## W3Se2S12 in P1, at 300 K
ML-r2SCAN results
lattice thermal conductivity κl in the absence of isotopic disorder: 4.6 W m-1 K-1